Estimates, from a fitted model

The tabulated ML-estimated heat conductivity of CeFe3.9Mn0.1P12 is 14.0 W/(m K). The tabulated ML-estimated bandgap of Lu2Te3 is 0.40 eV. The tabulated ML-estimated bandgap of Ca3Ho2(AsS4)4 is 1.82 eV. The tabulated ML-estimated energy of formation of Zn2Se is -0.52 eV/atom. The tabulated ML-estimated bandgap of Pt0.85Zn0.15S2 is 1.45 eV. The tabulated ML-estimated Debye temperature Θ_D of NbMn is 420 K. The tabulated ML-estimated bandgap of RbGeAuS3 is 2.49 eV. The tabulated ML-estimated energy of formation of Sr2La2Zr2Cu2O11 is -3.10 eV/atom. The tabulated ML-estimated heat conductivity of SnTe2 is 2.29 W/(m K). The tabulated ML-estimated bandgap of Ba2YSbMoO8 is 2.88 eV. The tabulated ML-estimated atomic volume of KYCO4 is 12.85 Å³. The tabulated ML-estimated bulk modulus K of Cs6Rb3In4Cl21 is 14 GPa. The tabulated ML-estimated bandgap of R-3m Na2Cd(SeO3)2 is 4.63 eV. The tabulated ML-estimated bandgap of InP0.42Sb0.58 is 0.23 eV. The tabulated ML-estimated heat conductivity of Rb2SnBr4 is 0.476 W/(m K). The tabulated ML-estimated atomic volume of NaTlSO4 is 15.59 Å³.